Estimated by a model fitted to DFT

At the surrogate r²SCAN+rVV10 level, the hexagonal SrAg5(0001)/rhombohedral MoS2(0001) interface (remark: this method failed a lab check: work of separation) shows a separation work of 0.9 J/m^2.
According to surrogate r²SCAN+rVV10, P6/mmm CoSn(10-10) on Pnma MgB4(001) (remark: this method failed a lab check: work of separation) has a separation work of 3.2 J/m^2.
At the surrogate r²SCAN+rVV10 level, Pnma HfSi(001) on P4/mmm TiAl(110) shows a separation work of 2.6 J/m^2.
According to surrogate r²SCAN+rVV10, the cubic V3Sb(100)/rhombohedral CdCl2(0001) interface (remark: this method failed a lab check: work of separation) has a separation work of 0.6 J/m^2.
At the surrogate r²SCAN+rVV10 level, the tetragonal TiAlN2(001) [rock salt (100)]/tetragonal HfH2(101) interface shows a separation work of 2.4 J/m^2.
At the surrogate r²SCAN+rVV10 level, the orthorhombic Pd7Se4(110)/hexagonal Ta2GaC(0001) interface shows a separation work of 4.1 J/m^2.
At the surrogate r²SCAN+rVV10 level, the monoclinic Hf2Te(001)/tetragonal InGaSb2(100) [zincblende (110)] interface (remark: this method failed a lab check: work of separation) shows a separation work of 0.7 J/m^2.
According to surrogate r²SCAN+rVV10, the fcc Cu(100)/cubic CoGa(111) interface has a separation work of 3.3 J/m^2.
According to surrogate r²SCAN+rVV10, the cubic Ta3Al2C(110)/antifluorite K2Te(110) interface (remark: this method failed a lab check: work of separation) has a separation work of 1 J/m^2.
At the surrogate r²SCAN+rVV10 level, P-3m1 ZrTe2(0001) on I222 Ag2BaSnS4(100) (remark: this method failed a lab check: work of separation) shows a separation work of 0.3 J/m^2.
At the surrogate r²SCAN+rVV10 level, the tetragonal MoSi2(110)/tetragonal AgAuF4(112) interface (remark: this method failed a lab check: work of separation) shows a separation work of 2.4 J/m^2.
At the surrogate r²SCAN+rVV10 level, P63mc CuI(10-10) on P-421m BaS3(001) shows a separation work of 0.3 J/m^2.
At the surrogate r²SCAN+rVV10 level, the orthorhombic SiSe2(110)/tetragonal AlInAs2(001) [zincblende (100)] interface shows a separation work of 0.3 J/m^2.
At the surrogate r²SCAN+rVV10 level, the cubic TiW(100) [bcc (100)]/cubic InSb(100) interface (remark: this method failed a lab check: work of separation) shows a separation work of 2.9 J/m^2.
According to surrogate r²SCAN+rVV10, P4/mmm MnGa(001) on Fm-3m TiC(100) has a separation work of 3.1 J/m^2.
According to surrogate r²SCAN+rVV10, the orthorhombic BiTaO4(110)/monoclinic LaNbO4(110) interface has a separation work of 1.3 J/m^2.
According to surrogate r²SCAN+rVV10, Cmcm ZrSi2(021) on Cmce Ga(111) has a separation work of 1.8 J/m^2.
According to surrogate r²SCAN+rVV10, the tetragonal Pt2Si(112)/body-centered cubic Na(100) interface has a separation work of 2 J/m^2.
At the surrogate r²SCAN+rVV10 level, the tetragonal Nb3B2(111)/face-centered cubic Au(110) interface shows a separation work of 3.6 J/m^2.
According to surrogate r²SCAN+rVV10, the cubic ScAl3(110)/cubic SrCl2(111) interface (remark: this method failed a lab check: work of separation) has a separation work of 0.4 J/m^2.
According to surrogate r²SCAN+rVV10, P42/mnm MnO2(101) on C2/m MgMoO4(110) has a separation work of 1.1 J/m^2.
At the surrogate r²SCAN+rVV10 level, the cubic CoSi(100)/hexagonal LaCu2(0001) interface shows a separation work of 2.9 J/m^2.
According to surrogate r²SCAN+rVV10, the face-centered cubic Al(111)/tetragonal CuGaTe2(110) interface (remark: this method failed a lab check: work of separation) has a separation work of 0.8 J/m^2.
At the surrogate r²SCAN+rVV10 level, the tetragonal Pt2Si(100)/monoclinic Nb2Se3(10-1) interface shows a separation work of 1 J/m^2.
At the surrogate r²SCAN+rVV10 level, the hexagonal BN(0001)/tetragonal ScVO4(101) interface shows a separation work of 0.4 J/m^2.
According to surrogate r²SCAN+rVV10, the face-centered cubic Pd(100)/hexagonal Y5Ge3(10-10) interface has a separation work of 4.2 J/m^2.
At the surrogate r²SCAN+rVV10 level, the scheelite ZrGeO4(112)/cubic NaBr(100) interface shows a separation work of 0.5 J/m^2.
According to surrogate r²SCAN+rVV10, the tetragonal TaO2(100)/columbite-type MgNb2O6(100) interface (remark: this method failed a lab check: work of separation) has a separation work of 0.9 J/m^2.
At the surrogate r²SCAN+rVV10 level, Au(001) on Nb2O5(100) (B-type pentoxide structure) (remark: this method failed a lab check: a work of adhesion's change between two substrates) shows an ideal work of separation (W_sep) of 0.7 J/m^2.
According to surrogate r²SCAN+rVV10, the orthorhombic BaPd(111)/monoclinic CuAl(10-1) interface has a separation work of 2.2 J/m^2.
At the surrogate r²SCAN+rVV10 level, the rhombohedral Zr3O(10-11)/hexagonal LaGa2(10-11) interface shows a separation work of 2.2 J/m^2.
According to surrogate r²SCAN+rVV10, the 3C-Ag(111)/bcc Cs(110) interface has a separation work of 0.8 J/m^2.